This document contains no calculations or measurements, only machine-learned estimates of what each named method would give. Some random noise has been added.

What does estimated HSE06 give for the neutral-pair binding energy (positive when the pair is more stable than its separate neutral parts) of the first-neighbour pair formed by Co at a site normally held by Ge and vanadium at a site normally held by Ge in SiGe? 1.2 eV.
Within estimated HSE06, the defect-defect binding energy for Be occupying one Ge site and an interstitial O atom on neighbouring sites in germanium (remark: all defects neutral) comes to 1.51 eV.
With the estimated HSE06 functional, the pair binding energy (neutral charge states, negative if unbound) for an interstitial N atom directly beside substitutional Al in silicon works out to 1.53 eV.
For the full dissociation energy (cost of separating the cluster into a vacancy and individual dopants, all neutral) for a vacancy decorated with one P and two N on adjacent substitutional sites in germanium, the estimated HSE06 value is 5.0 eV.
Estimated HSE06 puts the pair binding energy for the nearest-neighbour configuration of an interstitial Sc atom and the Pd_Ge substitutional defect in SiGe (remark: all defects neutral) at 2.07 eV.
The predicted pairing energy (isolated neutral defects minus neutral pair, positive if bound) for the nearest-neighbour configuration of Y on a host lattice site and a single Ti interstitial in silicon, using estimated HSE06, is 2.4 eV.
The entry for the nearest-neighbour pair of the Mo_i defect and substitutional Ag in silicon (remark: all defects neutral) records the estimated HSE06 pair binding energy as 2.0 eV.
Estimated HSE06 | a complex of an interstitial Mn atom and a substitutional Hf atom at nearest-neighbour separation in silicon | pair binding strength (energy by which the neutral pair lies below its separate neutral constituents) | 1.3 eV
For the binding energy (energy released when two neutral defects form a neutral pair) of substitutional Ca on the Si site immediately neighbouring the Pt_Si substitutional defect in Si (Fd-3m), estimated HSE06 yields about 1.4 eV.
Estimated HSE06 puts the association energy (energy released on pairing, with all species neutral) for a substitutional Sn atom directly beside substitutional Te in Si (Fd-3m) at 1.1 eV.
